Crystal, Space group, Method, Cohesive energy with spin-orbit coupling [eV/atom]
Bi₃NiY₁₂P₂S₆, "Cmcm, #63", ML-DFT (r2SCAN), 5.22
SnGa₅Mg, "P4/mmm, #123", ML-DFT (r2SCAN), 2.56
AuRu₂Ti, "P4/mmm, #123", ML-DFT (r2SCAN), 5.39
SnAl₂Tb₈, "C2/m, #12", ML-DFT (r2SCAN), 4.27
Sr₈GaTe₂In, "P2/m, #10", ML-DFT (r2SCAN), 2.76
Hg2I2O7, Fd-3m, ML-DFT (r2SCAN), 2.41
CsNaPtF6, C2/m, ML-DFT (r2SCAN), 3.69
Ga₂PtPd₅, "Pbam, #55", ML-DFT (r2SCAN), 4.36
Sn₆NiRh, "C2/m, #12", ML-DFT (r2SCAN), 3.61
SnPd₂As, "P6̄m2, #187", ML-DFT (r2SCAN), 3.95
CrPt₂O₆, "P3̄1m, #162", ML-DFT (r2SCAN), 4.50
IrCr₃La₂Ge₄, "P4̄m2, #115", ML-DFT (r2SCAN), 4.57
CdBe₃Te₄, "P4̄3m, #215", ML-r2SCAN+rVV10, 3.13
Tm19S24, C2/m, ML-r2SCAN+rVV10, 5.95
Al₃Mo₄Y₂C₃, "C2/c, #15", ML-DFT (r2SCAN), 5.80
SnMgNi₂S₂Se₂, "Fmm2, #42", ML-r2SCAN+rVV10, 3.86
CaLiBiCl6, P-31c, ML-r2SCAN+rVV10, 3.36
LaNiPt, Imma, ML-DFT (r2SCAN), 5.26
Bi₄SnIn₄, "I4/m, #87", ML-r2SCAN+rVV10, 2.29
Mg₄ScCa, "C2/m, #12", ML-DFT (r2SCAN), 2.20
BiGaTa₄C₂, "P6̄m2, #187", ML-DFT (r2SCAN), 6.64
Mo2AgGe, P4mm, ML-DFT (r2SCAN), 4.45
BaRh4Ge, C2/c, ML-DFT (r2SCAN), 4.79
Ba2GeS5, P21/c, ML-r2SCAN+rVV10, 4.47
Ag₂PoBr₆, "Fm3̄m, #225", ML-r2SCAN+rVV10, 2.19
IrRuCoV, "Pmmm, #47", ML-DFT (r2SCAN), 5.71
HgSiN2, P21/c, ML-r2SCAN+rVV10, 4.21
Fe₆NbGe₄Si₂, "P6/mmm, #191", ML-DFT (r2SCAN), 4.66
Pd₃Y₃Ca₆Li₂Na₄, "Pmm2, #25", ML-DFT (r2SCAN), 2.74
FeB8W, I4/m, ML-DFT (r2SCAN), 6.29
Pd5CdAs, P4/mmm, ML-DFT (r2SCAN), 3.91
Hf₄AlC₂Ga, "P6̄m2, #187", ML-DFT (r2SCAN), 6.52